Surrogate-model predictions

Calculations on P4/mbm Nb3Si2(111) on I4/mcm Ta5Ge3(110) with ML-estimated r²SCAN+rVV10 yield an ideal work of separation of 4.41 J m⁻².
Calculations on marcasite-type NiSb2(010) deposited on tetragonal NbAs(001) with ML-estimated r²SCAN+rVV10 yield an ideal work of separation of 2.7 J m⁻².
Calculations on hexagonal MgB2(10-10) deposited on cubic BAs(110) with ML-estimated r²SCAN+rVV10 (remark: this method failed a lab check: work of separation) yield an ideal work of separation of 2.11 J m⁻².
Calculations on tetragonal Sn(101) deposited on orthorhombic TlI(010) with ML-estimated r²SCAN+rVV10 (remark: this method failed a lab check: work of separation) yield an ideal work of separation of 0.4 J m⁻².
With ML-estimated r²SCAN+rVV10, we obtain for tetragonal Pt3Ge(101) deposited on orthorhombic Pd3Te2(010) an ideal work of separation of 2.2 J m⁻².
With ML-estimated r²SCAN+rVV10, we obtain for the Mo(110)–WB(110) (α-MoB type) interface (remark: this method has passed no lab check, and failed one on pairs that react) an ideal work of separation of 4.61 J m⁻².
Calculations on cubic ZrRh3(111) deposited on monoclinic Te2O5(001) with ML-estimated r²SCAN+rVV10 (remark: this method failed a lab check: work of separation) yield an ideal work of separation of 1.99 J m⁻².
With ML-estimated r²SCAN+rVV10, we obtain for Im-3m W(100) on Fm-3m ScSe(100) an ideal work of separation of 2.26 J m⁻².
Calculations on cubic Ge(100) deposited on cubic YN(100) with ML-estimated r²SCAN+rVV10 yield an ideal work of separation of 1.16 J m⁻².
Calculations on B2 YAg(100) deposited on hexagonal YB2(10-10) with ML-estimated r²SCAN+rVV10 yield an ideal work of separation of 4.73 J m⁻².
With ML-estimated r²SCAN+rVV10, we obtain for tetragonal V3B2(100) deposited on tetragonal Pd4Se(110) an ideal work of separation of 5.04 J m⁻².
With ML-estimated r²SCAN+rVV10, we obtain for α-Pt2Si(101) deposited on hexagonal GaS(0001) (remark: this method failed a lab check: work of separation) an ideal work of separation of 0.52 J m⁻².